Surrogate-model predictions

ML-r²SCAN+rVV10 gives tetragonal Nb₅Te₄(100)/rhombohedral antimony(0001) an ideal work of separation of 0.2 J m⁻².